These calculated values have been blurred a little, so none is exact

Q: What does approximate hybrid DFT (HSE06) give for vacancy-mediated Sb diffusion on the Si sublattice in 4H-CSi (space group P63mc) (doubly negative, unpaired electrons: 1)?
A: The migration energy along at least the [1 2 0] direction is 2.79 eV.

Task: estimate the approximate DFT (r2SCAN) result for Au migration by the interstitial mechanism in CaF2 (space group Fm-3m) (fluorite-type, charge +1).
Answer: energy barrier for three-dimensional migration 0.37 eV

Task: estimate the approximate hybrid DFT (HSE06) result for Sb migration by the interstitial mechanism in SnO (space group P4/nmm) (tetragonal, charge -1).
Answer: (0 0 1) in-plane migration barrier 0.54 eV

Q: What does approximate DFT (r2SCAN) give for diffusion of interstitial Cl in diamond-cubic Ge (space group Fd-3m) (singly positive)?
A: The energy barrier for three-dimensional migration is 1.9 eV.

Q: What does approximate DFT (r2SCAN) give for vacancy-mediated C diffusion on the N sublattice in zinc blende BN (space group F-43m) (net charge 0)?
A: The energy barrier for three-dimensional migration is 7.41 eV.

Q: What does approximate DFT (r2SCAN) give for Ru migration by the vacancy mechanism in Nb (space group Im-3m) (bcc, on Nb's site, paired with a vacancy of Nb)?
A: The energy barrier for three-dimensional migration is 2.26 eV.

Q: What does approximate hybrid DFT (HSE06) give for diffusion of interstitial Ag in rutile GeO2 (space group P42/mnm) (doubly positive, unpaired electrons: 1)?
A: The barrier to migration in the [0 0 1] direction is 0.1 eV.

Task: estimate the approximate DFT (r2SCAN) result for diffusion of interstitial Sn in rhombohedral AlLaO3 (space group R-3c) (net charge +4) (remark: In r2SCAN a form with the displaced host atom further from the guest, or the host further rearranged, lies up to 0.5 eV below the lowest compact form).
Answer: energy barrier for three-dimensional migration 2.94 eV